Properties predicted by machine learning (not calculations)

ML-r2SCAN+D4 run on HfTa3 in R-3m, (10-17) surface finished: electron work function = 3.93 eV
ML-r2SCAN with HSE06 band edges run on monoclinic LuNbO4 (lutetium niobate) in C2/c, substitutional zirconium on the lutetium site (remark: further charges may be stable) finished: (0/+1) defect level above the top of the valence band = 4.29 eV
ML-r2SCAN run on cubic Mo3Cu in Pm-3n finished: E_f = 0.16 eV atom⁻¹
ML-r2SCAN run on gallium in copper at 800 K finished: free energy change per solute atom on segregation from the bulk to grain boundaries = -0.22 eV
ML-r2SCAN on a learned potential's paths run on cubic Sr2SnPtAg6 in Fm-3m, V_Sr migration, path: the easiest finished: activation energy for migration = 1.10 eV
ML-HSE06 run on triclinic ordered Hf0.5Ti0.5O2 in P-1, substitutional vanadium on the hafnium site (remark: further charges may be stable) finished: (-1/0) defect level above the top of the valence band = 2.55 eV
ML-r2SCAN+U run on triclinic MgFe5O9 in P-1 finished: estimated energy band gap = 0.71 eV
ML-r2SCAN run on PtTi4O10 in I41/a finished: E_f = -2.75 eV atom⁻¹
ML-r2SCAN run on rhombohedral Co3Si14Pd3 in R-3m finished: Drude plasma energy ħΩ_p = 4.42 eV
ML-r2SCAN+rVV10 run on trigonal Ag2HgS2 in P31m, neutral silver monovacancy, Ag-rich regime finished: defect formation enthalpy ΔH_f = 0.68 eV
ML-r2SCAN and r2SCAN+rVV10 run on rhombohedral Al7Te10 in R32 finished: static k value = 9.4
ML-r2SCAN run on Cs2NaHoH6 in Fm-3m finished: rigidity modulus = 13.7 GPa
ML-r2SCAN run on crystalline NbTaC2/a-ZrO2 interface, interfacial oxygen 7 nm⁻² (remark: a learned potential made the glass) finished: rigid work of separation = 2.86 J/m²
ML-r2SCAN run on cubic ScPd2Tl (110) in Fm-3m finished: surface formation energy = 1.06 J/m²
ML-r2SCAN run on hexagonal Sr2Ni3B4Pt8 in P-6m2 finished: estimated energy band gap = 0.00 eV
ML-RPBE run on orthorhombic HoNiGe (101) in Pnma finished: sulfur adsorption energy calculated with the RPBE functional = -2.36 eV